Within ML-DD-RSH-CAM, H vacancy in Li(NH3)GaH4 (Pnma) (remark: further charges may be stable) is found to have a (0/-1) charge transition level above the VBM of 5.98 eV.